Predictions of a model fitted to DFT:

ML-r2SCAN meta-GGA predicts that Au$_{5}$Ag$_{2}$Cu$_{4}$CoMg$_{4}$ in P2 has a plasma frequency of 4.93 eV.